Q: What does ML-DFT-r2SCAN give for SBe4Al (P-6m2)?
A: The hyperbolic bandwidth is 0.13 eV.

Task: estimate the ML-DFT-r2SCAN result for CuIn₂Si₈ (P4/mmm).
Answer: hyperbolic bandwidth 0.00 eV

Q: What does ML-DFT-r2SCAN give for Rh₂SbAs (Pbcm)?
A: The hyperbolic bandwidth is 0.00 eV.

Task: estimate the ML-DFT-r2SCAN result for ScAgZn (Ima2).
Answer: hyperbolic bandwidth 0.00 eV

Q: What does ML-r2SCAN+rVV10 give for CuSnS₃ (C2/m)?
A: The hyperbolic bandwidth is 0.25 eV.

Task: estimate the ML-DFT-r2SCAN result for Sr₇Cr₇In₄Ir₁₄C (P3̄m1).
Answer: hyperbolic bandwidth 0.00 eV

Q: What does ML-DFT-r2SCAN give for Ta₂PdTi₃ (P6₃/mmc)?
A: The hyperbolic bandwidth is 0.00 eV.

Task: estimate the ML-DFT-r2SCAN result for Li3Cr3Sn5C7 (Immm).
Answer: hyperbolic bandwidth 0.10 eV

Q: What does ML-DFT-r2SCAN give for Pt₈AuSn₅ (C2/m)?
A: The hyperbolic bandwidth is 0.00 eV.

Q: What does ML-DFT-r2SCAN give for V4HgAs2Se (P-6m2)?
A: The hyperbolic bandwidth is 0.00 eV.

Q: What does ML-DFT-r2SCAN give for Pd₂BiSb (P4/mmm)?
A: The hyperbolic bandwidth is 0.00 eV.

Task: estimate the ML-DFT-r2SCAN result for Cr₃Pd₂ (I4/mmm).
Answer: hyperbolic bandwidth 0.00 eV

Q: What does ML-DFT-r2SCAN give for YSc2Ti6Ga15 (R-3m)?
A: The hyperbolic bandwidth is 0.00 eV.

Q: What does ML-DFT-r2SCAN give for Mg₂PtAu₆ (C2/m)?
A: The hyperbolic bandwidth is 0.00 eV.

Task: estimate the ML-DFT-r2SCAN result for Dy3In2Ge3 (Cmcm).
Answer: hyperbolic bandwidth 0.00 eV

Q: What does ML-r2SCAN+rVV10 give for Hf₄TeSeS (R3̄m)?
A: The hyperbolic bandwidth is 0.00 eV.